| crystal | space group | functional | valence-band separation Ev1 − Ev2 [eV] |
|---|---|---|---|
| LiAl2In4Cu2Ag3S12 | P-1, No. 2 | ML-r²SCAN | 0.011 |
| Tl4Ta2O11 | P-1 | ML-r²SCAN+rVV10 | 0.013 |
| Te6H12O14Bi2Zn | P-1, No. 2 | ML-r²SCAN+rVV10 | 0.080 |
| HgLaPTe | R3m, No. 160 | ML-r²SCAN+rVV10 | 0.001 |
| Ca2TiO4 | P4_122, No. 91 | ML-r²SCAN | 0.001 |
| CaLi2ZrF8 | I-4, No. 82 | ML-r²SCAN | 0.002 |
| N32H18F4 | Pbam, No. 55 | ML-r²SCAN+rVV10 | 0.001 |
| Mg4N2Te | Cmcm, No. 63 | ML-r²SCAN | 0.050 |
| vanadyl arsenate | C2/c, No. 15 | ML-r²SCAN | 0.068 |
| KBiOS | P-1, No. 2 | ML-r²SCAN+rVV10 | 0.136 |
| Cs4NpS5 | I4, No. 79 | ML-r²SCAN+rVV10 | 0.043 |
| HgCdSnO4 | Cmcm, No. 63 | ML-r²SCAN | 0.055 |
| Fr2ZrI5Cl | I4mm | ML-r²SCAN+rVV10 | 0.010 |
| RbTl2BiCl6 | P2_1/c, No. 14 | ML-r²SCAN+rVV10 | 0.000 |
| K2TiSe3 | I-42m, No. 121 | ML-r²SCAN+rVV10 | 0.042 |
| C24H22Cl2I4O6 | P-1, No. 2 | ML-r²SCAN+rVV10 | 0.035 |
| C12H26Cl4Cr2O2Ti | P-1, No. 2 | ML-r²SCAN+rVV10 | 0.014 |
| barium zinc fluoride | I4_1/amd, No. 141 | ML-r²SCAN | 0.003 |
| B19H38O7 | P1, No. 1 | ML-r²SCAN+rVV10 | 0.236 |
| Sr2ScAsO6 | I4/m, No. 87 | ML-r²SCAN | 0.002 |
| FrNaTiO3 | Cmcm, No. 63 | ML-r²SCAN | 0.011 |
| Ra2PbO4 | I4/mmm, No. 139 | ML-r²SCAN | 0.021 |
| CuMg30ZnO32 | P4/mmm, No. 123 | ML-r²SCAN | 0.662 |
| AuSi2O(PO4)3 | P321, No. 150 | ML-r²SCAN | 0.004 |
| Ca2P2Te6 | R-3, No. 148 | ML-r²SCAN+rVV10 | 0.021 |
| RaCaOsS6 | P312, No. 149 | ML-r²SCAN | 0.147 |
| Rb4RhF7 | F-43m, No. 216 | ML-r²SCAN | 0.000 |
| Cs3Cd2Br3F16 | C2/c, No. 15 | ML-r²SCAN | 0.001 |
| C2H6S2 | P2_1/c, No. 14 | ML-r²SCAN+rVV10 | 0.000 |
| C8H20Cl2Br2O3Pt | P-1, No. 2 | ML-r²SCAN+rVV10 | 0.026 |
| Rb3TiF7 | P4/mbm, No. 127 | ML-r²SCAN | 0.001 |
| C16H26Cl2N2O16 | P-1, No. 2 | ML-r²SCAN+rVV10 | 0.071 |